Crystal; Space group; Functional; Interband ε2 (1 eV)
La2AuGa3; Fmmm; ML-r2SCAN meta-GGA; 27
La2Ta4InSb3; P-4m2; ML-r2SCAN meta-GGA; 24
Sr6Fe2Ge18Pt9; Pmm2; ML-r2SCAN meta-GGA; 29
Pd2CuIn; Pmmn; ML-r2SCAN meta-GGA; 12
As2V3Co; R-3m; ML-r2SCAN meta-GGA; 40
Sr2PtSN; P4/mmm; ML-r2SCAN meta-GGA; 1.5
Ba6Zn12Ga6W3Au2F; P-4m2; ML-r2SCAN meta-GGA; 30
O2Zn3; Fdd2; ML-r2SCAN meta-GGA; 5.4
CaNi9In2; P4/mmm; ML-r2SCAN meta-GGA; 51
Cu2Ge2AsP; Pmc21; ML-r2SCAN meta-GGA; 10
FRh2AsP; Cmcm; ML-r2SCAN meta-GGA; 17
SrZn4Ge3; P4/mmm; ML-r2SCAN meta-GGA; 22
Li4HgBi3; I4_1/amd; ML-r2SCAN+rVV10; 22
MgWRu2; Fm-3m; ML-r2SCAN meta-GGA; 25
Hf3Zr3PtSn2; P-62m; ML-r2SCAN meta-GGA; 25
Zr2Pd9Al; P4/mmm; ML-r2SCAN meta-GGA; 18
PrRu4B4; P4_2/n; ML-r2SCAN meta-GGA; 20
SrCa3Pt4; P4/mmm; ML-r2SCAN meta-GGA; 41
Fe2Mo5As2Pd2; I4/mmm; ML-r2SCAN meta-GGA; 52
HoMg5Pd6; R-3m; ML-r2SCAN meta-GGA; 18
ZrCuMg2; P-6m2; ML-r2SCAN meta-GGA; 34
Y3SnSb; Cmmm; ML-r2SCAN+rVV10; 18
Tb5GaZn4; P4/mmm; ML-r2SCAN meta-GGA; 15
BaMgAs2; I4/mmm; ML-r2SCAN meta-GGA; 2.9